These calculated values have been blurred a little, so none is exact.

Question: For S in place of Ge or Si at the interface of Si0.75Ge0.25 on Si(001) (1.69×10¹⁴ per cm²) (remark: the alloy is an ordered stand-in), what is the relative solute energy in bulk Si0.75Ge0.25 (solute in bulk Si taken as zero) in approximate DFT (r2SCAN)? Answer: -0.10 eV.
Q: What is the approximate hybrid DFT (HSE06) partitioning energy (bulk Ge minus bulk Si) for lead occupying Ge or Si lattice sites at the interface of germanium on (001)-oriented silicon (1.69×10¹⁴ per cm²)? A: 0.02 eV.
Going by approximate DFT (r2SCAN), the impurity transfer energy from bulk GaAs to bulk In0.25Ga0.75As for Mg in place of Ga or In at the interface of In0.25Ga0.75As on GaAs(001) (1.56×10¹⁴ per cm²) should be about -0.3 eV.
Going by approximate hybrid DFT (HSE06), the impurity transfer energy from bulk In0.5Ga0.5P to bulk In0.5Al0.5P for H_i at the In0.5Al0.5P/In0.5Ga0.5P(001) heterointerface (1.55×10¹⁴ per cm²) should be 0.07 eV.
Approximate hybrid DFT (HSE06) | Sn in place of Ga or In at the interface of In0.25Ga0.75As on GaAs(001) (1.56×10¹⁴ per cm²) | impurity transfer energy from bulk GaAs to bulk In0.25Ga0.75As | 0.02 eV
Turning to interfacial Sc occupying Ga or In lattice sites in the In0.5Ga0.5P/GaAs(001) heterostructure (1.56×10¹⁴ per cm²), the approximate DFT (r2SCAN) impurity transfer energy from bulk GaAs to bulk In0.5Ga0.5P amounts to -0.34 eV.
Method: approximate DFT (r2SCAN); property: impurity transfer energy from bulk In0.5Ga0.5P to bulk In0.5Al0.5P; structure: bismuth occupying the phosphorus site at the boundary between the In0.5Al0.5P layer and the underlying In0.5Ga0.5P(001) (1.55×10¹⁴ per cm²); value: about 0.35 eV.
For a system consisting of Se in place of As or P at the interface of In0.5Al0.5As on InP(001) (1.43×10¹⁴ per cm²), the approximate hybrid DFT (HSE06) impurity transfer energy from bulk InP to bulk In0.5Al0.5As is about 0.13 eV.
Checked the approximate DFT (r2SCAN) partitioning energy (bulk Si minus bulk Si0.75Ge0.25) for substitutional Bi on Ge or Si sites at the Si/Si0.75Ge0.25(001) heterointerface (1.66×10¹⁴ per cm²) (remark: the alloy is an ordered stand-in) and got -0.04 eV.
As for Mg in place of Ge or Si at the interface of Ge on Si(111) (1.95×10¹⁴ per cm²), the partitioning energy (bulk Ge minus bulk Si) with approximate hybrid DFT (HSE06) comes out at -1.11 eV.
